About these data: all values are estimated by a machine-learned model of the named method and are neither calculated nor measured. Some random noise has been added.

The estimated r²SCAN result for the dopant segregation energy of an interstitial Pd atom at the boundary between Si(111) and a film of Ir (fcc) (remark: an idealized interface) is about -1.77 eV.
For substitutional S sitting between the ErSb film and the Si(110) surface (remark: an idealized interface), the segregation energy (dopant energy at the best interface site minus that inside the semiconductor) expected from estimated r²SCAN is -2.88 eV.
The estimated r²SCAN prediction for the segregation energy (negative when the best interface site is more stable than a site inside the semiconductor) of an extra Au atom between lattice sites at the interface between Lu (hcp) and SiGe(001) (remark: an idealized interface) is about -3.4 eV.
Next is substitutional Si on the Ge site placed at the ZrSi₂-on-Ge(110) interface (remark: an idealized interface), where estimated r²SCAN puts the segregation energy (dopant energy at the best interface site minus that inside the semiconductor) at 0.0 eV.
This section concerns one Ga atom in place of a host Ge atom at the a-La₀.₆Al₀.₄O₁.₅/Ge(001) interface (remark: an idealized interface; a learned potential made the glass), whose dopant segregation energy (best interface site relative to the semiconductor interior, negative if the interface is preferred) in estimated r²SCAN is about -0.5 eV.
Here the interface segregation energy for the Er₃Si₅ (AlB2 type with ordered vacancies)/Ge(001) heterointerface hosting the Ni_i defect (remark: an idealized interface) is given by estimated r²SCAN as -2.64 eV.
Result for the Ir₂Si (Co2Si type)/Ge(001) interface with the Pt interstitial (remark: an idealized interface), estimated r²SCAN level, segregation energy per dopant atom: -1.9 eV.
The segregation energy (final minus initial energy as the dopant leaves the semiconductor interior for the best interface site) that estimated r²SCAN assigns to substitutional Ga on the Si site at an interface site in the ZrIr₂ (relaxed from COD 1522490)/Si(001) stack (remark: an idealized interface) is -1.04 eV.
Estimated r²SCAN | interstitial Au at the interface that SiGe(001) forms with a-Ti₀.₆Zn₀.₄O₁.₆ (remark: an idealized interface; a learned potential made the glass) | best-site segregation energy (interface minus semiconductor interior) | -1.50 eV
Note on interstitial Pd at the interface that Ge(001) forms with a-PrYO₃ (remark: an idealized interface; a learned potential made the glass): segregation energy (negative when the best interface site is more stable than a site inside the semiconductor) with estimated r²SCAN is -0.7 eV.
Estimated r²SCAN predicts the solute segregation energy (energy with the dopant at its preferred interface site less that with it in the semiconductor) for the VP₄/SiGe(001) interface with Mg substituting for Si (remark: an idealized interface) to be about -2.05 eV.
With exchange and correlation described by estimated r²SCAN, the segregation energy (best interface site versus semiconductor bulk, negative values favour pile-up) for the In-on-Si substitution at the HfW₂/Si(110) interface (remark: an idealized interface) is -1.2 eV.
System: substitutional Te on the Si site placed at the Sc₅Si₃ (Mn5Si3 type)-on-Si(111) interface (remark: an idealized interface); functional: estimated r²SCAN; segregation energy (negative when the best interface site is more stable than a site inside the semiconductor): -2.2 eV.
Next is P occupying one Si site at the interface of SiGe(110) with an overlayer of Re (remark: an idealized interface), where estimated r²SCAN puts the dopant segregation energy at -1.61 eV.
The estimated r²SCAN segregation energy (best interface site versus semiconductor bulk, negative values favour pile-up) for an extra Ru atom between lattice sites in the interfacial region of Cu/Ge(001) (remark: an idealized interface) is -2.46 eV.
Next is the vanadium interstitial at the buried interface of Ni₃Ge-covered Ge(001) (remark: an idealized interface), where estimated r²SCAN puts the bulk-to-interface transfer energy (dopant energy at the best interface site minus that in the semiconductor) at -3.2 eV.
For Pd at an interstitial site at the interface between Zr₃Cu₄Si₂ and Si(110) (remark: an idealized interface), the estimated r²SCAN segregation energy per atom (most stable interface position minus a position inside the semiconductor) is -1.7 eV.
With estimated r²SCAN, the segregation energy (negative when the best interface site is more stable than a site inside the semiconductor) for one Ta atom in an interstitial position at the interface that Ge(111) forms with Yb (fcc) (remark: an idealized interface) is -2.18 eV.
